Estimates for ideal, clean interfaces

Formula	Functional	Remark	Result
P4/mbm Mo3B2(201) on R-3m PdCoO2(01-12)	estimated r2SCAN+rVV10	-	work of interfacial separation 3.16 J m-2
R-3m Bi3Se4(0001) on Pm-3m PrMg(100)	estimated r2SCAN+rVV10	-	work of interfacial separation 2.73 J m-2
F-43m AlSb (111)A grown on Fm-3m PbSe (111)	estimated r2SCAN+rVV10	-	work of interfacial separation 1 J m-2
R-3m Bi(0001) on P63/mmc Sc2O2S(0001)	estimated r2SCAN+rVV10	this method failed a lab check: work of separation	work of interfacial separation 0.26 J m-2
Pbcn Mo2C (010) grown on Fd-3m HfW2 (111)	estimated r2SCAN+rVV10	-	work of interfacial separation 5.52 J m-2
I-42d CuInS2 (110) grown on R3c BiFeO3 (11-20)	estimated r2SCAN+rVV10	-	work of interfacial separation 1.28 J m-2
Fm-3m Au(111) on P6/mmm TiB2(10-12)	estimated r2SCAN+rVV10	-	work of interfacial separation 3.19 J m-2
V(110) on CaMoO4(001) (scheelite structure)	estimated r2SCAN+rVV10	this method failed a lab check: a work of adhesion's change between two substrates	work of separation (WoS) 2.57 J m-2
P63/mmc PtSn (10-11) grown on Pm-3m YbHg (100)	estimated r2SCAN+rVV10	-	work of interfacial separation 3.19 J m-2
Im-3m Ta (111) grown on P63/mmc Er (0001)	estimated r2SCAN+rVV10	-	work of interfacial separation 3.39 J m-2
Rh (111) on Sr-terminated SrSnO3 (010)	estimated r2SCAN+rVV10	this method failed a lab check: a work of adhesion's change between two substrates	work of separation (WoS) 1.1 J m-2
Pm-3m RuAl (110) grown on R-3m PtCoO2 (01-12)	estimated r2SCAN+rVV10	-	work of interfacial separation 2.98 J m-2
I-43d Y2C3 (100) grown on P-6m2 MoC (10-10)	estimated r2SCAN+rVV10	-	work of interfacial separation 3.01 J m-2
Pnma CoB (001) grown on Fm-3m NbN (100)	estimated r2SCAN+rVV10	-	work of interfacial separation 3.13 J m-2
Pm-3m NbRh3(110) on P6/mmm TiB2(0001)	estimated r2SCAN+rVV10	-	work of interfacial separation 6.13 J m-2
R-3m Ge4As2Te7 (0001) grown on I4/m Ga2Te5 (100)	estimated r2SCAN+rVV10	-	work of interfacial separation 0.24 J m-2
Fm-3m BaO (100) grown on Pnma BaCO3 (101)	estimated r2SCAN+rVV10	-	work of interfacial separation 0.61 J m-2
Be (0001) on WB (112)	estimated r2SCAN+rVV10	this method has passed no lab check, and failed one on pairs that react	work of separation (WoS) 3.51 J m-2
P4/mmm TaRu (110) grown on R-3c Cr2O3 (0001)	estimated r2SCAN+rVV10	this method failed a lab check: work of separation	work of interfacial separation 3.24 J m-2
Fm-3m Co2MnSi (111) grown on Cmmm Ta5B6 (010)	estimated r2SCAN+rVV10	-	work of interfacial separation 5.33 J m-2
I41/a SrMoO4 (001) grown on Fm-3m K2O (111)	estimated r2SCAN+rVV10	-	work of interfacial separation 0.28 J m-2
Pnma Pt2Ge3 (100) grown on R-3m HgIn (10-14)	estimated r2SCAN+rVV10	-	work of interfacial separation 2.09 J m-2
P42/mnm SnO2 (100) grown on P4/nmm LaCuOS (101)	estimated r2SCAN+rVV10	-	work of interfacial separation 1.33 J m-2
P-3m1 Sc2C(10-10) on Ibam Ba2ZnBi2(011)	estimated r2SCAN+rVV10	this method failed a lab check: work of separation	work of interfacial separation 1.23 J m-2